Estimated by a model fitted to DFT

ML-estimated r2SCAN+rVV10 run on orthorhombic Fe₃Al₂Si₄(010) covered by hexagonal Sr(0001) finished: ideal work of separation = 2.05 J/m2
ML-estimated r2SCAN+rVV10 run on InSe(0001) [P6̄m2] covered by CsCl-type PrCd(111) (remark: this method failed a lab check: work of separation) finished: ideal work of separation = 1.74 J/m2
ML-estimated r2SCAN+rVV10 run on R-3m TlSbTe2(01-12) on F-43m GaAs(111)A finished: ideal work of separation = 0.73 J/m2
ML-estimated r2SCAN+rVV10 run on R-3m YOF(0001) on Pnma SrH2(001) finished: ideal work of separation = 0.66 J/m2
ML-estimated r2SCAN+rVV10 run on rhombohedral RbLuO₂(0001) covered by fcc Ni(111) (remark: this method failed a lab check: work of separation) finished: ideal work of separation = 0.57 J/m2
ML-estimated r2SCAN+rVV10 run on orthorhombic Ir₃Si₄(100) covered by C49 ZrSi₂(001) finished: ideal work of separation = 2.87 J/m2
ML-estimated r2SCAN+rVV10 run on tetragonal BaTe₃(100) covered by cubic Pd₃Sn(100) (remark: this method failed a lab check: work of separation) finished: ideal work of separation = 2.14 J/m2
ML-estimated r2SCAN+rVV10 run on cubic AgCl(100) covered by cubic Yb(111) (remark: this method failed a lab check: work of separation) finished: ideal work of separation = 1.64 J/m2
ML-estimated r2SCAN+rVV10 run on tetragonal SrNb₄O₆(001) covered by tetragonal FePt(001) finished: ideal work of separation = 1.72 J/m2
ML-estimated r2SCAN+rVV10 run on L21 Co₂MnAl(111) covered by bcc Li(100) finished: ideal work of separation = 2.57 J/m2
ML-estimated r2SCAN+rVV10 run on Cu(111)/V-terminated A15-type V₃Si(001) interface (remark: this method has passed no lab check, and failed one on pairs that react) finished: ideal work of separation = 3.2 J/m2
ML-estimated r2SCAN+rVV10 run on cuprite Cu₂O(110) covered by chalcopyrite ZnSnSb₂(110) finished: ideal work of separation = 1.42 J/m2
ML-estimated r2SCAN+rVV10 run on cubic BaS(100) covered by cubic RhSi(100) (remark: this method failed a lab check: work of separation) finished: ideal work of separation = 1.39 J/m2
ML-estimated r2SCAN+rVV10 run on I41/amd Mo2N(100) on Pm-3m SrHg(110) finished: ideal work of separation = 1.86 J/m2
ML-estimated r2SCAN+rVV10 run on cubic BaMoO₃(111) covered by fcc Al(111) finished: ideal work of separation = 2.39 J/m2
ML-estimated r2SCAN+rVV10 run on CsCl-type PrHg(111) covered by body-centered tetragonal In(110) finished: ideal work of separation = 1.85 J/m2